Crystal & Functional & Remark & Formation energy [eV per atom] \\
\hline
Al$_{15}$Se$_{76}$Te$_{9}$ glass & ML-r2SCAN+rVV10 & a learned potential made the glass & -0.2 \\
Fe$_{67}$Zr$_{33}$ glass & ML-r2SCAN meta-GGA & a learned potential made the glass & 0.0 \\
Ge$_{28}$P$_{22}$Sn$_{50}$ glass & ML-r2SCAN+rVV10 & a learned potential made the glass & 0.1 \\
In$_{0.69}$Sn$_{0.19}$Ge$_{0.12}$O$_{1.655}$ glass & ML-r2SCAN+rVV10 & a learned potential made the glass & -1.8 \\
In$_{16}$Re$_{27}$S$_{29}$Se$_{28}$ glass & ML-r2SCAN+rVV10 & a learned potential made the glass & -0.5 \\
Hf$_{0.49}$Zr$_{0.35}$Si$_{0.16}$O$_{x}$N$_{y}$ glass (N/(N+O) = 0.19) & ML-r2SCAN+rVV10 & a learned potential made the glass & -3.2 \\
Co$_{45}$P$_{17}$Ta$_{38}$ glass & ML-r2SCAN meta-GGA & a learned potential made the glass & -0.3 \\
Al$_{0.46}$Y$_{0.26}$Si$_{0.21}$B$_{0.07}$O$_{1.605}$ glass & ML-r2SCAN+rVV10 & a learned potential made the glass & -3.3 \\